# Estimates from a network trained on simulations for known or invented materials

| Crystal | Symmetry | Method | Conduction spin splitting [meV] |
|---|---|---|---|
| cubic KSr$_{2}$IO$_{6}$ | Fm$\bar{3}$m, no. 225 | ML-r2SCAN + spin-orbit coupling | 0.0 |
| K2ZnB4N4H20 | #12 | ML-r2SCAN + spin-orbit coupling | 0.0 |
| tetragonal LiPd$_{2}$Br$_{5}$ | I4/mcm, no. 140 | ML-r2SCAN + spin-orbit coupling | 0.0 |
| triclinic C$_{11}$H$_{16}$Br$_{2}$N$_{2}$O$_{2}$Zn | P$\bar{1}$, no. 2 | ML-r2SCAN + spin-orbit coupling | 0.0 |
| monoclinic Cu$_{2}$HOI | C2/m, no. 12 | ML-r2SCAN + spin-orbit coupling | 0.0 |
| Gd(OH)Se | P21/m | ML-r2SCAN + spin-orbit coupling | 0.0 |
| monoclinic Y$_{2}$Br$_{3}$ | C2/m, no. 12 | ML-r2SCAN + spin-orbit coupling | 0.0 |
| VH6C6SO2 | P21/c | ML-r2SCAN + spin-orbit coupling | 0.0 |